Estimated by a model fitted to DFT

ML-estimated HSE06 run on m-HfO2, Al_Hf substitutional defect with Sr occupying one Hf site as its nearest neighbour (remark: shallow levels aren't counted) finished: ε(0/-1) measured down from the conduction band edge = 4.89 eV
surrogate HSE06 run on wurtzite AlN [P63mc], Mn-on-Al substitution and As substituting for Al on neighbouring sites (remark: shallow levels aren't counted) finished: CBM-referenced depth of ε(0/-1) = 1.91 eV